Machine-learning estimates, not calculations

We ran ML-predicted HSE06 on Y substituting for Hf in the first coordination shell of B at a site normally held by Hf in monoclinic HfO2 [P21/c] and found that its binding energy (positive if they attract) (Fermi level at mid-gap) is 0.28 eV. When interstitial Co atoms in the +2 charge state in SiC [P63mc] (4H) is calculated with ML-predicted HSE06, the kinetic barrier to long-range diffusion is 2.33 eV.